A fitted model's guesses for materials that may not exist

| compound | functional | remark | electron barrier [eV] |
|---|---|---|---|
| amorphous Mg0.8Hf0.2O1.2 on 3C-SiC | ML-r2SCAN with hybrid band edges | a learned potential made the glass; this method failed a lab check | 2.72 |
| amorphous La0.6Sc0.4O1.09N0.27 on 4H-SiC | ML-r2SCAN with hybrid band edges | a learned potential made the glass; this method failed a lab check | 0.05 |
| amorphous P0.9Be0.1O2.35 on monolayer MoSe2 | ML-r2SCAN with hybrid band edges | a learned potential made the glass; this method failed a lab check | 2.21 |
| a-Sc0.8Hf0.2O1.37N0.15/InAlAs2 | ML-r2SCAN with hybrid band edges | a learned potential made the glass; this method failed a lab check | 1.69 |
| a-B0.6Dy0.4O1.5/4H-SiC | ML-r2SCAN with hybrid band edges | a learned potential made the glass; this method failed a lab check; 4f levels left out | 1.69 |
| a-Al0.5Ho0.5O0.91N0.39/Ge7Sn | ML-r2SCAN with hybrid band edges | a learned potential made the glass; this method failed a lab check; 4f levels left out | 2.64 |
| a-Al0.8Y0.2O0.91N0.39/gallium nitride | ML-r2SCAN with hybrid band edges | a learned potential made the glass; this method failed a lab check | 1.71 |
| amorphous Tb0.7Hf0.3O1N0.43 on GaN | ML-r2SCAN with hybrid band edges | a learned potential made the glass; this method failed a lab check; 4f levels left out | 1.07 |
| amorphous Hf0.7Ta0.3O2.15 on 4H-SiC | ML-r2SCAN with hybrid band edges | a learned potential made the glass; this method failed a lab check | 0.64 |
| a-Hf0.6Sc0.4O1.8/4H-SiC | ML-r2SCAN with hybrid band edges | a learned potential made the glass; this method failed a lab check | 0.77 |
| a-Ge0.9In0.1O1.95/4H-SiC | ML-r2SCAN with hybrid band edges | a learned potential made the glass; this method failed a lab check | -0.41 |
| a-Al0.9Zn0.1O1.45/gallium nitride | ML-r2SCAN with hybrid band edges | a learned potential made the glass; this method failed a lab check | 2.27 |
| amorphous Al0.5Sn0.5O1.5N0.17 on 4H-SiC | ML-r2SCAN with hybrid band edges | a learned potential made the glass; this method failed a lab check | -1.21 |
| a-Sr0.6Hf0.4O1.4/indium phosphide | ML-r2SCAN with hybrid band edges, after melting in r2SCAN | this method failed a lab check | 2.35 |
| a-Ti0.6Ga0.4O1.8/single-layer molybdenum disulfide | ML-r2SCAN with hybrid band edges | a learned potential made the glass; this method failed a lab check | 0.86 |
| a-Y0.8Zr0.2O1.6/InGaAs2 | ML-r2SCAN with hybrid band edges | a learned potential made the glass; this method failed a lab check | 2.63 |
| amorphous N2O5 on 4H-SiC | ML-r2SCAN with hybrid band edges | a learned potential made the glass; this method failed a lab check | 2.10 |
| a-Ta0.8Si0.2O2.06N0.23/gallium nitride | ML-r2SCAN with hybrid band edges | a learned potential made the glass; this method failed a lab check | 1.23 |
| a-Ta0.9Ga0.1O2.4/single-layer molybdenum disulfide | ML-r2SCAN with hybrid band edges | a learned potential made the glass; this method failed a lab check | 1.15 |
| a-Hf0.9Ti0.1O2/SiGe | ML-r2SCAN with hybrid band edges | a learned potential made the glass; this method failed a lab check | 1.64 |
| amorphous ErYO3 on 4H-SiC | ML-r2SCAN with hybrid band edges | a learned potential made the glass; this method failed a lab check; 4f levels left out | -0.13 |
| amorphous Si0.9Tb0.1O1.95 on GaN | ML-r2SCAN with hybrid band edges | a learned potential made the glass; this method failed a lab check; 4f levels left out | 3.79 |
| a-Co2O3/gallium antimonide | ML-r2SCAN with hybrid band edges | a learned potential made the glass; this method failed a lab check | 0.95 |
| amorphous Nb0.8La0.2O2.3 on GaN | ML-r2SCAN with hybrid band edges | a learned potential made the glass; this method failed a lab check | 1.04 |